Q: What does ML-r2SCAN give for Hf4SnP (space group P4/mcc)?
A: The intensity reflection coefficient at 650 nm is 51.9 %.

Q: What does ML-r2SCAN give for Y3Cu6Hf5 (space group Immm)?
A: The intensity reflection coefficient at 650 nm is 56.3 %.

Q: What does ML-r2SCAN give for Nb3PdAg (space group I4mm)?
A: The intensity reflection coefficient at 650 nm is 59.1 %.

Q: What does ML-r2SCAN give for Hf2Fe3Ge2 (space group R3m)?
A: The intensity reflection coefficient at 650 nm is 49.3 %.

Task: estimate the ML-r2SCAN+rVV10 result for TiSn2As2Au (space group P2/c).
Answer: intensity reflection coefficient at 650 nm 59.3 %

Task: estimate the ML-r2SCAN result for MgTaPd4 (space group C2/m).
Answer: intensity reflection coefficient at 650 nm 53.6 %

Task: estimate the ML-r2SCAN result for YRhGa3Ge (space group I4mm).
Answer: intensity reflection coefficient at 650 nm 56.9 %

Q: What does ML-r2SCAN give for Ba15Y9Hf6Mg5S40 (space group R-3m)?
A: The intensity reflection coefficient at 650 nm is 12.4 %.